| Compound | Space group | Case | Method | Result |
|---|---|---|---|---|
| KNaSb2O6 | R-3 | at 300 K | ML-r²SCAN | isotopically pure lattice thermal conductivity 6.1 W/(m K) |
| CuH28PtC20N12 | P2_1 | at 300 K | ML-r2SCAN+rVV10 | isotopically pure lattice thermal conductivity 1.04 W/(m K) |
| BaSrMg2Te4 | C2 | at 300 K | ML-r2SCAN+rVV10 | isotopically pure lattice thermal conductivity 0.95 W/(m K) |
| CuBe2FeS4 | I-42m | temperature: 300 | ML-r²SCAN | mean lattice thermal conductivity with one isotope of each element at 300 K by the Boltzmann equation in r2SCAN 19.1 W/(m K) |